Estimated by a model fitted to DFT

trigonal Ag2F(01-11)/rhombohedral RbLaO2(0001) interface by surrogate r2SCAN+rVV10 (remark: this method failed a lab check: work of separation) → separation work 0.5 J/m^2
tetragonal Nb3B2(100)/tetragonal RbN3(001) interface by surrogate r2SCAN+rVV10 (remark: this method failed a lab check: work of separation) → separation work 2 J/m^2
TiSi2(001) [Cmcm]/trigonal SrMg2As2(10-11) interface by surrogate r2SCAN+rVV10 (remark: this method failed a lab check: work of separation) → separation work 0.9 J/m^2
W5Si3-type V5Si3(101)/cubic NiMnSb(110) interface by surrogate r2SCAN+rVV10 → separation work 3.1 J/m^2